# ML estimates for real and hypothetical materials (not simulated directly)

Formula & Space group & System & Functional & Remark & IP [eV] \\
\hline
Ba1 I1 La1 O2 & P2_1/m & (010) surface plane & ML-r2SCAN+rVV10 & - & 5.19 \\
C1 I2 Tl2 & P-3c1 & (0001) surface plane & ML-r2SCAN+rVV10 & - & 5.31 \\
AsTaO4 & Pnma & (100) surface & ML-r2SCAN+rVV10 & - & 7.51 \\
Cl3 O1 Ta1 & P2_1/m & (20-1) surface plane & ML-r2SCAN & - & 8.37 \\
Hf1 N2 Zn1 & P4_12_12 & (100) surface plane & ML-r2SCAN & - & 4.78 \\
K6Mo2O9 & P21212 & (102) surface & ML-r2SCAN+rVV10 & - & 3.89 \\
Co13 Mg2 O24 Ti3 & C2/m & (31-1) surface plane & ML-r2SCAN & - & 4.63 \\
Bi1 Cl6 Fr2 K1 & Fm-3m & (331) surface plane & ML-r2SCAN & - & 6.25 \\
lithium trititanate & P2_1/m & (100) surface plane & ML-r2SCAN & - & 6.60 \\
RbKH2Cl4 & I422 & (310) surface & ML-r2SCAN & - & 7.04 \\
Ca7 Na3 O28 Pa3 Ti6 & Imma & (110) surface plane & ML-r2SCAN & - & 5.48 \\
K3 Nb2 O8 Y1 & P-3m1 & (10-13) surface plane & ML-r2SCAN & - & 5.60 \\
Eu1 F6 Fe1 & Fm-3m & (331) surface plane & ML-r2SCAN & - & 8.07 \\
Bi2 Cu1 Ge3 Se12 Sr2 & C2 & (101) surface plane & ML-r2SCAN & - & 5.54 \\
SrHfGeO5 & P4/mbm & (110) surface & ML-r2SCAN+rVV10 & - & 6.11 \\
Ga2 N3 Sc1 & Cmc2_1 & (100) surface plane & ML-r2SCAN & - & 5.13 \\
Al1 O36 Rh3 Ta12 & Cm & (010) surface plane & ML-r2SCAN & - & 6.52 \\
In1 Rb2 Se4 Tl1 & I-42m & (103) surface plane & ML-r2SCAN & - & 4.75 \\
tin(II) diphosphate & P2_1/c & (001) surface plane & ML-r2SCAN & - & 6.28 \\
SrAl(BO3)F2 & P-62c & (0001) surface & ML-r2SCAN & - & 6.53 \\
C6H4Ag2N2O5 & P21/c & (102) surface & ML-r2SCAN+rVV10 & - & 5.38 \\
Ca1 Gd1 La3 O7 & Pnma & (121) surface plane & ML-r2SCAN & - & 5.00 \\
Cu1 Li5 O3 & Cccm & (110) surface plane & ML-r2SCAN & - & 2.87 \\
gallium(III) fluoride & Pm-3m & (111) surface plane & ML-r2SCAN & - & 10.02 \\
ErScSeS2 & Pnma & (111) surface & ML-r2SCAN & 4f levels left out & 6.01 \\
BiMgInS4 & Pm & (001) surface & ML-r2SCAN+rVV10 & - & 6.26 \\
Hf1 Rb2 S3 & Pnma & (001) surface plane & ML-r2SCAN & - & 4.50 \\
C34H30N4O2 & P-1 & (10-3) surface plane & ML-r2SCAN+U & - & 5.25 \\
Nd3CoAlS7 & P63 & (10-10) surface & ML-r2SCAN+rVV10 & 4f levels left out & 5.38 \\
Al1 Ga1 Te3 & P-6m2 & (10-11) surface plane & ML-r2SCAN & - & 5.47 \\
KCr(SeO3)2 & I-42d & (101) surface & ML-r2SCAN+U & - & 5.02 \\
Al1 Ga2 La9 O18 & Cmcm & (001) surface plane & ML-r2SCAN & - & 5.37 \\